A fitted model's guesses for known or invented materials

With ML-r²SCAN, we obtain for AsGaGe2 (R3m) a shear modulus of 50 GPa.

Calculations on MgSi3Y2 (P-3m1) with ML-r²SCAN yield a shear modulus of 48.5 GPa.

Calculations on B6Fe3Sm2Ti2 (P63/mmc) with ML-r²SCAN yield a shear modulus of 103 GPa.

With ML-r2SCAN+rVV10, we obtain for Sc6CoCu5 (Immm) a shear modulus of 47.3 GPa.

Calculations on Ca2CuSi3GeAs7 (P21) with ML-r²SCAN yield a shear modulus of 27.2 GPa.

Calculations on Pu2Fe4Sb2Rh (P-1) with ML-r2SCAN+rVV10 yield a shear modulus of 37.2 GPa.

Calculations on Ca3Zr3Ti3Si17 (Pmm2) with ML-r²SCAN yield a shear modulus of 78 GPa.

With ML-r²SCAN, we obtain for Cu2InS4Ti (I41/amd) a shear modulus of 24.1 GPa.

With ML-r²SCAN, we obtain for AsAuSi (C2) a shear modulus of 45.8 GPa.

With ML-r2SCAN+U, we obtain for MnO6Y2Zr (P21/c) a shear modulus of 68 GPa.

With ML-r2SCAN+rVV10, we obtain for In5Sb3SnTe (C2221) a shear modulus of 19.8 GPa.

With ML-r²SCAN, we obtain for GaRuZn (F-43m) a shear modulus of 38.9 GPa.

With ML-r²SCAN, we obtain for Al4Nb11 (P2/m) a shear modulus of 69 GPa.

Calculations on AuTi2W6 (P-31m) with ML-r2SCAN+rVV10 yield a shear modulus of 102 GPa.

Calculations on MnO4Ti (P2/c) with ML-r2SCAN+U yield a shear modulus of 115 GPa.

Calculations on Al3Cu2La (P6/mmm) with ML-r²SCAN yield a shear modulus of 66 GPa.